Estimates, from a fitted model

Columns: ML-estimated temperature of fusion [K]; ML-estimated hardness [GPa]; ML-estimated volume per atom [Å³]
Rb₃Au₂Br₉, 630 0.63 34.1
CeSi2Ni8P9, 1482 9.2 13.57
Hf5Pd3, 1859 3.29 19.15
Sr₃MoO₆, 2267 5.8 14.56
Sm2(TiN2)3, 2028 14.5 12.27
TeSF₂, 387 1.09 20.9
Tl₂BBr₂Cl₃, 488 0.58 29.4
Cs2LaCl5, 1018 0.61 34.6
MgCu, 1020 1.36 15.51
ScH3, 1218 6.8 7.72
La₂Cu₁₇, 1272 4.88 14.43
LuSeF, 1889 4.21 20.6
As₂Rh₃Se₂, 1259 6.0 17.03
Cs₂Se, 919 0.401 44.1
K2GeO3, 1267 2.58 17.18
Rb3Cs2PrCu2Cl12, 789 1.22 30.4
Rb₁₁Y₃TeI₆Cl₁₈, 841 0.73 36.4
CuSc(PSe₃)₂, 1060 2.00 23.6
YRhO₃ (R3̄c), 2053 13.3 11.35
P2Fe3S8, 1146 2.66 19.62
SbSe, 886 1.07 27.4
Br₃Lu, 1227 0.72 33.2
Ho₂Dy₂EuO₇, 2336 8.7 14.51